Machine-learning estimates, not calculations

[ML-estimated DFT-HSE06] α-alumina in R-3c, tin dopant on an aluminum site next to a gallium dopant on an aluminum site: Eb (positive means attraction) for (Ga_Al–Sn_Al)^+ formed from Ga_Al^0 + Sn_Al^+ = 0.03 eV
[estimated DFT-HSE06] monoclinic hafnium oxide in P2_1/c, rhenium dopant on a hafnium site next to a niobium dopant on a hafnium site: Eb (positive means attraction) for (Nb_Hf–Re_Hf)^0 formed from Nb_Hf^0 + Re_Hf^0 = 0.13 eV